Approximate values from a learned model for possibly hypothetical materials (not simulated directly)

ML-r2SCAN+rVV10 with HSE06 band edges predicts that V(110) on NaF(110) (rock salt structure) has an electron barrier of 1.80 eV.